Surrogate-model predictions

compound, functional, remark, work of separation [J/m2]
gold(111)/osmium dioxide (101), ML-r2SCAN+rVV10, "this method has passed no lab check, and failed one on pairs that react", 1.4
Im-3m Nb(110) on R-3c Ni3C(10-14), ML-r2SCAN+rVV10, -, 5.01
Pm-3m LiTl(100) on a Fd-3m SrPd2(100) substrate, ML-r2SCAN+rVV10, -, 1.81
I4/mmm La2BiO2(103) on a P6_3/mmc PtSn(10-10) substrate, ML-r2SCAN+rVV10, -, 1.02
I4/mcm Pt3Ge(101) on a Fm-3m palladium(100) substrate, ML-r2SCAN+rVV10, -, 3.47
Immm V3B4(110) on Fm-3m ThSe(100), ML-r2SCAN+rVV10, -, 2.51
P63/mmc Be(10-10) on I4/mcm Mo2B(211), ML-r2SCAN+rVV10, -, 4.55
Fm-3m copper(100) on an I4_1md niobium phosphide (001) substrate, ML-r2SCAN+rVV10, -, 3.72